Estimated by a model fitted to DFT

* theta-Al2O3 (C2/m), Y substituting for Al in the first coordination shell of a single Na interstitial: ML-predicted HSE06 complex binding energy, Y_Al(0) + Na_i(+1) → Y_Al–Na_i(+1) 0.16 eV
* monoclinic HfO2 (P21/c), nearest-neighbor pair of an extra, interstitial Cr atom and a N atom occupying an O site: ML-HSE06 defect-pair binding energy for N_O(+4) + Cr_i(+4) → N_O–Cr_i(+8) -2.52 eV
* α-quartz SiO2, first-neighbour pair formed by Sn substituting for Si and Sn on the Si sublattice: ML-estimated HSE06 binding energy (positive if they attract) (Sn_Si(-1) + Sn_Si(-1) → Sn_Si–Sn_Si(-2)) -0.32 eV
* Hf0.5Zr0.5O2 in hafnia's polar orthorhombic form, with Hf and Zr in alternate (001) planes, Mn interstitial directly beside interstitial Be: ML-predicted HSE06 fixed-charge binding energy for Be_i(+2) + Mn_i(0) → Be_i–Mn_i(+2) 0.36 eV